Machine-learning estimates, not calculations

compound	functional	remark	interfacial work of separation [J/m^2]
ZrSi2-type hafnium digermanide (021) on cubic titanium carbide (100)	estimated r2SCAN+rVV10	-	1.8
γ′-Cu3Al(001) on tantalum nitride (10-10) [P-6m2]	estimated r2SCAN+rVV10	-	1.6
α-ThSiO4(110) on tetragonal calcium peroxide (001)	estimated r2SCAN+rVV10	-	1.1
silicon carbide (100) [F-43m] on tetragonal bismuth oxyiodide (001)	estimated r2SCAN+rVV10	-	0.5
cubic TiW(100) [bcc (100)] on hafnium oxide (010) [Pbca]	estimated r2SCAN+rVV10	this method failed a lab check: work of separation	2.7
tetragonal tin(100) on hexagonal Zr3Al3C5(0001)	estimated r2SCAN+rVV10	-	2
CsCl-type PrCd(110) on cubic magnesium aluminate (110)	estimated r2SCAN+rVV10	this method failed a lab check: work of separation	1.6
cubic rubidium hydride (100) on cubic silver bromide (100)	estimated r2SCAN+rVV10	-	0.8
R-3m RbTmS2(10-11) on Fm-3m NaF(100)	estimated r2SCAN+rVV10	-	0.2
Fd-3m Ge(111) on Fm-3m LiF(100)	estimated r2SCAN+rVV10	-	0.3
silver(111) on a tin monoxide (001) substrate	estimated r2SCAN+rVV10	this method failed a lab check: a work of adhesion's change between two substrates	0.9
hexagonal zirconium(0001) on cubic ScPd3(111)	estimated r2SCAN+rVV10	-	3.9